ML estimates (not calculations):

ML-r2SCAN predicts that trigonal ZnGeWO6 (space group P312) (at a temperature of 300 K) has a κ_L (isotopically pure) of 4.1 W/m-K.
ML-r2SCAN predicts that orthorhombic Ba2Y3Si2O8F5 (space group Pba2) (at a temperature of 300 K) has a κ_L (isotopically pure) of 1.41 W/m-K.
ML-r2SCAN predicts that orthorhombic Ba3CdGeP4 (space group Pnna) (at a temperature of 300 K) has a κ_L (isotopically pure) of 1.70 W/m-K.
ML-r2SCAN+rVV10 gives monoclinic Sr3ScInSb2P2 (space group Cm) (temperature: 300) a direction-averaged phonon thermal conductivity of the isotopically pure crystal at 300 K from the Boltzmann transport equation with r2SCAN of 1.93 W/m-K.
ML-r2SCAN+rVV10 gives Y2CdS4 (space group Fd-3m) (at 300 K) a κ_L (isotopically pure) of 6.1 W/m-K.
ML-r2SCAN gives monoclinic In3AsSe2S (space group Cm) (temperature: 300) a direction-averaged phonon thermal conductivity of the isotopically pure crystal at 300 K from the Boltzmann transport equation with r2SCAN of 3.9 W/m-K.
ML-r2SCAN predicts that cubic TiRuIrAl (space group F-43m) (at a temperature of 300 K) has a κ_L (isotopically pure) of 33 W/m-K.
ML-r2SCAN+rVV10 predicts that BaSeS3 (space group Pnma) (at 300 K) has a κ_L (isotopically pure) of 1.20 W/m-K.
ML-r2SCAN predicts that monoclinic Mg2Zn3SeSO4 (space group Pm) has a direction-averaged phonon thermal conductivity of the isotopically pure crystal at 300 K from the Boltzmann transport equation with r2SCAN of 12.3 W/m-K.
ML-r2SCAN gives TlBeNbO4 (space group Pnma) (temperature: 300) a direction-averaged phonon thermal conductivity of the isotopically pure crystal at 300 K from the Boltzmann transport equation with r2SCAN of 1.23 W/m-K.
ML-r2SCAN gives rhombohedral CaGa2N2 (space group R-3m) a direction-averaged phonon thermal conductivity of the isotopically pure crystal at 300 K from the Boltzmann transport equation with r2SCAN of 24.2 W/m-K.
ML-r2SCAN+rVV10 predicts that trigonal La6FeSn2S14 (space group P3) (at a temperature of 300 K) has a κ_L (isotopically pure) of 0.93 W/m-K.
ML-r2SCAN gives monoclinic AlSi4Ge2B3As4 (space group P21/c) (temperature: 300) a direction-averaged phonon thermal conductivity of the isotopically pure crystal at 300 K from the Boltzmann transport equation with r2SCAN of 51 W/m-K.
ML-r2SCAN+rVV10 predicts that trigonal SnMoSe5 (space group P3) (at a temperature of 300 K) has a κ_L (isotopically pure) of 4.3 W/m-K.
ML-r2SCAN gives Fr3SnS2 (space group R-3c) a direction-averaged phonon thermal conductivity of the isotopically pure crystal at 300 K from the Boltzmann transport equation with r2SCAN of 0.318 W/m-K.
ML-r2SCAN+rVV10 predicts that orthorhombic ordered Ca0.25Ba0.75Se (space group Cmmm) has a direction-averaged phonon thermal conductivity of the isotopically pure crystal at 300 K from the Boltzmann transport equation with r2SCAN of 4.2 W/m-K.